Neural-network predictions for materials that may not exist:

ML-DFT (r2SCAN) run on tetragonal Ir11As (space group P4/mmm), (113) slab finished: surface energy = 2.10 J/m²
ML-r2SCAN+rVV10 run on PbCu2ZnTe3S (space group Cm), (13-1) surface finished: surface energy = 0.44 J/m²
ML-DFT (r2SCAN) run on monoclinic Ti2ZrO6 (space group P2_1), (102) slab finished: surface energy = 1.20 J/m²
ML-r2SCAN+U run on monoclinic Cu4HfO4 (space group P2_1/c), (10-1) slab finished: surface energy = 0.71 J/m²